Output of a DFT surrogate for known or invented materials (not calculations)

ML-r2SCAN+rVV10 gives glassy Zr₇₃N₆H₂₁ (at.%, density 1.981 g/cm³) (remark: a learned potential made the glass) a modulus of elasticity of 84 GPa. ML-r2SCAN+rVV10 gives glassy TiO₂–HfO₂ (83 mol% TiO₂, 17 mol% HfO₂) (remark: a learned potential made the glass) a modulus of elasticity of 129 GPa. ML-r2SCAN+rVV10 gives glassy La₀.₄₆Si₀.₂₃B₀.₂₃Ca₀.₀₈O₁.₀₁N₀.₃₇ (remark: a learned potential made the glass) a modulus of elasticity of 77 GPa. ML-r²SCAN gives melt-quenched amorphous Co₆₈P₃₂ (at.%) (remark: a learned potential made the glass; the modulus is about 15% above a fully relaxed glass's) a modulus of elasticity of 178 GPa. ML-r2SCAN+rVV10 predicts that glassy (La₂O₃)₀.₅₇(Ta₂O₅)₀.₃₈(Al₂O₃)₀.₀₅ (remark: a learned potential made the glass) has a modulus of elasticity of 86 GPa. ML-r2SCAN+rVV10 gives glassy Ge₂₀Sb₂₆Se₄₁S₁₃ (at.%) (remark: a learned potential made the glass) a modulus of elasticity of 21.8 GPa. ML-r²SCAN predicts that glassy Ni₇₆N₂₄ (at.%) (remark: a learned potential made the glass; the modulus is about 15% above a fully relaxed glass's) has a modulus of elasticity of 117 GPa. ML-r2SCAN+rVV10 gives amorphous Ge58Co42 oxide (remark: a learned potential made the glass) a modulus of elasticity of 62 GPa. ML-r2SCAN+rVV10 gives glassy B₁₂C₈₈ (at.%, density 3.021 g/cm³) (remark: a learned potential made the glass) a modulus of elasticity of 648 GPa. ML-r2SCAN+rVV10 predicts that glassy (SiO₂)₀.₇₉₅(Y₂O₃)₀.₁₀₈(Al₂O₃)₀.₀₉₆ (remark: a learned potential made the glass) has a modulus of elasticity of 79 GPa. ML-r2SCAN+rVV10 predicts that glassy Si₂₀As₅Sb₁₁Se₆₄ (at.%) (remark: a learned potential made the glass) has a modulus of elasticity of 13.8 GPa. ML-r²SCAN gives melt-quenched amorphous Mg₅₂Ti₂₁Ni₅B₂₂ (at.%) (remark: a learned potential made the glass; the modulus is about 15% above a fully relaxed glass's) a modulus of elasticity of 68 GPa. ML-r2SCAN+rVV10 gives glassy (In₂O₃)₀.₅₀₄(SiO₂)₀.₂₇₁(MgO)₀.₂₂₆ (remark: a learned potential made the glass) a modulus of elasticity of 103 GPa. ML-r2SCAN+rVV10 predicts that amorphous Hf62Mo20La18 oxide (remark: a learned potential made the glass) has a modulus of elasticity of 107 GPa. ML-r²SCAN predicts that melt-quenched amorphous Ti₆₅Al₂₆B₉ (at.%) (remark: a learned potential made the glass; the modulus is about 15% above a fully relaxed glass's) has a modulus of elasticity of 121 GPa. ML-r2SCAN+rVV10 predicts that glassy (SnO₂)₀.₅₁₉(In₂O₃)₀.₂₅₂(Ta₂O₅)₀.₂₃ (remark: a learned potential made the glass) has a modulus of elasticity of 111 GPa. ML-r2SCAN+rVV10 gives glassy (La₂O₃)₀.₄₀₈(TiO₂)₀.₅₉₂ (remark: a learned potential made the glass) a modulus of elasticity of 91 GPa. ML-r²SCAN predicts that melt-quenched amorphous W₆₃Ni₂₁Pt₁₆ (at.%) (remark: a learned potential made the glass; the modulus is about 15% above a fully relaxed glass's) has a modulus of elasticity of 196 GPa. ML-r2SCAN+rVV10 gives glassy (Al₂O₃)₀.₂₄(ZrO₂)₀.₄₆₇(HfO₂)₀.₂(Y₂O₃)₀.₀₉₃ (remark: a learned potential made the glass) a modulus of elasticity of 140 GPa. ML-r2SCAN+rVV10 predicts that glassy Si₀.₆₄Al₀.₂₇B₀.₀₉O₁.₀₃N₀.₅₃ (remark: a learned potential made the glass) has a modulus of elasticity of 133 GPa. ML-r²SCAN predicts that glassy Y₂₃Si₇₇ (at.%) (remark: a learned potential made the glass; the modulus is about 15% above a fully relaxed glass's) has a modulus of elasticity of 87 GPa. ML-r2SCAN+rVV10 gives amorphous Ge51Zr32Nb12Si5 oxide (remark: a learned potential made the glass) a modulus of elasticity of 75 GPa. ML-r2SCAN+rVV10 predicts that amorphous B67Mo15Al15Y3 oxynitride with 60% N (remark: a learned potential made the glass) has a modulus of elasticity of 114 GPa. ML-r2SCAN+rVV10 gives glassy Ti₀.₆₉Y₀.₃₁O₀.₇₄N₀.₇₄ (remark: a learned potential made the glass) a modulus of elasticity of 141 GPa. ML-r²SCAN gives amorphous C76Mg24 (remark: a learned potential made the glass; the modulus is about 15% above a fully relaxed glass's) a modulus of elasticity of 120 GPa. ML-r2SCAN+rVV10 predicts that glassy Ti₁₁Si₇₇N₉O₃ (at.%, density 2.610 g/cm³) (remark: a learned potential made the glass) has a modulus of elasticity of 137 GPa. ML-r2SCAN+rVV10 gives glassy Ge₇₀As₁₄Te₁₆ (at.%) (remark: a learned potential made the glass) a modulus of elasticity of 54 GPa. ML-r2SCAN+rVV10 gives glassy (SnO₂)₀.₈₅₇(Ta₂O₅)₀.₀₇₄(In₂O₃)₀.₀₆₉ (remark: a learned potential made the glass) a modulus of elasticity of 122 GPa. ML-r2SCAN+rVV10 gives glassy (GeO₂)₀.₆₈₂(Y₂O₃)₀.₁₁₇(TiO₂)₀.₂₀₁ (remark: a learned potential made the glass) a modulus of elasticity of 80 GPa. ML-r2SCAN+rVV10 predicts that glassy In₁₃B₄₉C₂₁H₁₇ (at.%, density 1.783 g/cm³) (remark: a learned potential made the glass) has a modulus of elasticity of 109 GPa. ML-r2SCAN+rVV10 predicts that glassy (TeO₂)₀.₇₆₅(Nb₂O₅)₀.₂₀₄(Ga₂O₃)₀.₀₃₁ (remark: a learned potential made the glass) has a modulus of elasticity of 55 GPa. ML-r2SCAN+rVV10 predicts that amorphous Ga51Zr30Lu19 oxide (remark: a learned potential made the glass) has a modulus of elasticity of 118 GPa.